Estimated by a model fitted to DFT

Within ML-predicted r²SCAN+rVV10, Pm-3m FeRh(100) on Pnnm CaBr2(100) (remark: this method failed a lab check: work of separation) is found to have a separation work of 0.5 J m⁻². Within ML-predicted r²SCAN+rVV10, strontium hafnate (001) [Pnma] deposited on tin dioxide (100) [P4<sub>2</sub>/mnm] is found to have a separation work of 2.4 J m⁻². calcium oxide (100) [Fm-3m] deposited on yttrium tantalate (11-1) [P2/c] was studied in ML-predicted r²SCAN+rVV10, where its separation work equals 1.1 J m⁻². yttrium diboride (10-11) [P6/mmm] deposited on molybdenum diselenide (0001) [P6<sub>3</sub>/mmc] was studied in ML-predicted r²SCAN+rVV10 (remark: this method failed a lab check: work of separation), where its separation work equals 0.8 J m⁻².